Surrogate-model predictions

We ran ML-HSE06 on the 0 state of interstitially diffusing Cu in HfO2 (monoclinic) and found that its hopping barrier for long-range diffusion is 1.99 eV. When migration of interstitial N in Y2O3 (Ia-3) (bixbyite, charge +1) is calculated with ML-HSE06, the energy barrier for diffusion (excluding formation) is 1.83 eV. When the S interstitial [-2] in zinc-blende GaAs is calculated with ML-predicted HSE06, the kinetic barrier to long-range diffusion is 1.13 eV. When the -1 state of I(Te) diffusing via V(Te) in ZnTe (zinc-blende) is calculated with estimated r2SCAN, the migration barrier is 2.18 eV.